Output of a DFT surrogate for materials that may not exist (not simulated directly)

Task: estimate the ML-r2SCAN result for a Tl3Nb gate electrode on a-HfO2 (remark: a learned potential made the glass).
Answer: unrelaxed interfacial separation energy per unit area 0.43 J/m2

Task: estimate the ML-r2SCAN result for a Pb3Sr gate electrode on a-Al2O3 (remark: a learned potential made the glass).
Answer: unrelaxed interfacial separation energy per unit area 1.20 J/m2

Task: estimate the ML-r2SCAN result for a Re3Ga gate electrode on a-Al2O3 (remark: a learned potential made the glass).
Answer: unrelaxed interfacial separation energy per unit area 1.03 J/m2

Q: What does ML-r2SCAN give for an AlLa gate electrode on a-SiO2 (remark: a learned potential made the glass)?
A: The unrelaxed interfacial separation energy per unit area is 2.12 J/m2.

Q: What does ML-r2SCAN give for BaGa on amorphous ZrO2 (remark: a learned potential made the glass)?
A: The unrelaxed interfacial separation energy per unit area is 2.39 J/m2.

Q: What does ML-r2SCAN give for a PtRh gate electrode on a-SiO2 (remark: a learned potential made the glass)?
A: The unrelaxed interfacial separation energy per unit area is 0.48 J/m2.

Q: What does ML-r2SCAN give for a W3Si gate electrode on a-Al2O3 (remark: a learned potential made the glass)?
A: The unrelaxed interfacial separation energy per unit area is 1.56 J/m2.

Q: What does ML-r2SCAN give for a crystalline NbTiN2 gate electrode on a-HfO2, with 2 interfacial O atoms per nm² (remark: a learned potential made the glass)?
A: The unrelaxed interfacial separation energy per unit area is 3.52 J/m2.